Task: estimate the ML-r2SCAN result for Fr3AlSb2O6 in No. 164.
Answer: hole effective mass m_h* 1.94 m_e

Q: What does ML-r2SCAN give for the Hf15Mn12Zn2Cu(321) surface in No. 221?
A: The surface formation energy is 1.93 J m⁻².

Task: estimate the ML-r2SCAN result for the Ru host with Mo solute at T = 400 K.
Answer: grain-boundary segregation free energy ΔG_seg -0.16 eV

Task: estimate the ML-r2SCAN with HSE06 band edges result for Zr3Cu4Si2/diamond(110) (remark: this method failed a lab check).
Answer: n-SBH 4.28 eV

Task: estimate the ML-HSE06 + spin-orbit coupling result for GaP/GaAs0.6875Sb0.3125 on AlSb(001) (remark: this method failed a lab check).
Answer: band offset VBM(first layer) − VBM(second layer) -0.29 eV

Q: What does ML-HSE06 + spin-orbit coupling give for In0.25Ga0.75As0.1875Sb0.8125/InAs on AlSb(001) (remark: this method failed a lab check)?
A: The band offset CBM(second layer) − CBM(first layer) is -0.55 eV.

Task: estimate the ML-r2SCAN+rVV10 result for SiAsSe in No. 52.
Answer: hole effective mass m_h* 1.41 m_e

Q: What does ML-r2SCAN+rVV10 give for Ca2SeO in No. 122?
A: The incompressibility is 51.0 GPa.

Task: estimate the ML-HSE06 result for interstitial Sn in Ca2SnO4 in Pbam (remark: further charges may be stable).
Answer: trap level E_t − E_v (+1/0) 3.54 eV

Task: estimate the ML-r2SCAN result for CdMnNpO6 in P-31c.
Answer: hole effective mass m_h* 4.9 m_e

Task: estimate the ML-r2SCAN result for the (001) surface of MgP2 in P43212 (from the bulk band edges).
Answer: VBM depth below vacuum 4.83 eV

Q: What does ML-r2SCAN give for a dilute Si impurity in Hf in No. 194?
A: The ΔH_sol (elemental solute reference) is -0.59 eV.

Task: estimate the ML-r2SCAN+rVV10 result for K2Na2SeS in No. 99.
Answer: predicted bandgap energy 2.82 eV

Q: What does ML-r2SCAN give for the Ti host with Te solute at T = 700 K?
A: The grain-boundary segregation free energy ΔG_seg is -0.44 eV.

Task: estimate the ML-r2SCAN result for the (11-20) surface of Li8Sb11 in P-6m2.
Answer: WF 4.05 eV

Q: What does ML-HSE06 give for a Se-on-Zn antisite defect (Se_Zn) in ordered ZnSe0.75Te0.25 in No. 215 (remark: further charges may be stable)?
A: The trap level E_t − E_v (+1/0) is 0.38 eV.